Estimates for ideal, clean interfaces

Task: estimate the ML-estimated r2SCAN+rVV10 result for a cubic lutetium monosulfide (100)/FeB-type zirconium monogermanide (010) junction.
Answer: interface separation energy 1.67 J/m²

Task: estimate the ML-estimated r2SCAN+rVV10 result for a hexagonal titanium diboride (10-11)/orthorhombic YGe(001) junction.
Answer: interface separation energy 2.1 J/m²

Q: What does ML-estimated r2SCAN+rVV10 give for an orthorhombic zirconium monosilicide (001)/body-centered tetragonal indium(110) junction?
A: The interface separation energy is 1.61 J/m².

Task: estimate the ML-estimated r2SCAN+rVV10 result for a cubic V3Sb(100)/orthorhombic nickel germanide (011) junction.
Answer: interface separation energy 2.97 J/m²

Q: What does ML-estimated r2SCAN+rVV10 give for an orthorhombic scandium monogermanide (010)/orthorhombic V3B4(001) junction?
A: The interface separation energy is 3.08 J/m².

Task: estimate the ML-estimated r2SCAN+rVV10 result for a trigonal Ni2In3(0001)/rhombohedral yttrium iodide (0001) junction (remark: this method failed a lab check: work of separation).
Answer: interface separation energy 0.3 J/m²

Q: What does ML-estimated r2SCAN+rVV10 give for an α-Al(110)/delafossite PtCoO2(0001) junction?
A: The interface separation energy is 5.72 J/m².

Q: What does ML-estimated r2SCAN+rVV10 give for P6/mmm LaZn5(0001) on P21/c MoO2(010)?
A: The interface separation energy is 2.02 J/m².

Task: estimate the ML-estimated r2SCAN+rVV10 result for a Td-WTe2(001)/cubic TbHg(110) junction.
Answer: interface separation energy 1.19 J/m²

Task: estimate the ML-estimated r2SCAN+rVV10 result for P63/mmc VP(10-10) on P-3m1 CaMg2N2(10-11) (remark: this method failed a lab check: work of separation).
Answer: interface separation energy 0.83 J/m²

Q: What does ML-estimated r2SCAN+rVV10 give for Cmcm YSi(001) on P63/mmc InGaO3(11-20) (remark: this method failed a lab check: work of separation)?
A: The interface separation energy is 2.37 J/m².

Q: What does ML-estimated r2SCAN+rVV10 give for a tetragonal CuAu(001)/rhombohedral PdCoO2(01-12) junction?
A: The interface separation energy is 2.32 J/m².

Q: What does ML-estimated r2SCAN+rVV10 give for a hexagonal rhenium(0001)/X1-La2SiO5(10-1) junction (remark: this method failed a lab check: work of separation)?
A: The interface separation energy is 1.32 J/m².

Task: estimate the ML-estimated r2SCAN+rVV10 result for a cubic rubidium telluride (111)/orthorhombic barium carbonate (100) junction.
Answer: interface separation energy 0.2 J/m²

Task: estimate the ML-estimated r2SCAN+rVV10 result for R32 Ni3Se2(01-12) on R-3 Mo3Te4(01-12).
Answer: interface separation energy 1.11 J/m²

Task: estimate the ML-estimated r2SCAN+rVV10 result for a CsCl-type NdCd(100)/rutile ruthenium dioxide (101) junction.
Answer: interface separation energy 4.91 J/m²